These calculated values have been blurred a little, so none is exact.

Evaluating the lowest energy found at a separation of 3.23 Å relative to the nearest-neighbor pair (charge state +4) for Si on Ga's site next to a vacancy of N in wurtzite GaN (P63mc) (remark: Si_Ga–v_N(+4) may not be converged) with approximate r²SCAN gives -0.12 eV.
For a pair made of a substitutional Al impurity at the Zn site and a Zn-site vacancy in InGaZnO4 (P2/m, ordered alloy structure), the lowest energy found at a separation of 4.61 Å relative to the nearest-neighbor pair (charge state -1) expected from approximate r²SCAN is 0.23 eV.
For a pair made of a substitutional B impurity at the Al site and a substitutional S impurity at the N site in AlN, we find the approximate r²SCAN lowest energy found at a separation of 4.37 Å relative to the nearest-neighbor pair (charge state +1) to be about 1.08 eV.
The predicted lowest energy found at a separation of 4.5 Å relative to the nearest-neighbor pair (charge state -4) for Li on Ga's site next to Li on Ga's site in wurtzite GaN (P63mc) (remark: Li_Ga–Li_Ga(-4) may not be converged), using approximate r²SCAN, is about -0.89 eV.
Density functional theory with approximate r²SCAN puts the lowest energy found at a separation of 3.85 Å relative to the nearest-neighbor pair (charge state +3) for a pair made of a Bi substitutional and a Te substitutional in Si at about 0.0 eV.
Going by approximate r²SCAN, the lowest energy found at a separation of 4.01 Å relative to the nearest-neighbor pair (charge state +1) for a pair made of a Sb substitutional and a Sn substitutional in Ge should be -0.19 eV.
Property: lowest energy found at a separation of 3.91 Å relative to the nearest-neighbor pair (charge state 0); system: B on Si's site next to O on N's site in beta-Si3N4 (P63/m); approximate r²SCAN value: 1.52 eV.
Modelling a pair made of a substitutional Mg impurity at the Si site and Si on the C site in 4H-SiC with approximate r²SCAN, one finds that the lowest energy found at a separation of 4.4 Å relative to the nearest-neighbor pair (charge state -2) is -0.74 eV.
Density functional theory with approximate r²SCAN puts the lowest energy found at a separation of 3.42 Å relative to the nearest-neighbor pair (charge state 0) for a pair made of a substitutional Al impurity at the Ge site and a substitutional F impurity at the O site in alpha-quartz GeO2 at about 0.89 eV.
